Estimated by a model fitted to DFT

Task: estimate the ML-estimated hybrid DFT (HSE06) result for a Se-for-O substitution paired with a B-for-Hf substitution in monoclinic HfO2 (remark: shallow levels aren't counted).
Answer: (2-/3-) level's depth below the conduction band minimum 0.24 eV

Task: estimate the estimated hybrid DFT (HSE06) result for a N self-interstitial paired with an interstitial Co atom in wurtzite AlN (P6_3mc) (remark: shallow levels aren't counted).
Answer: (0/2-) level's depth below the conduction band minimum 0.97 eV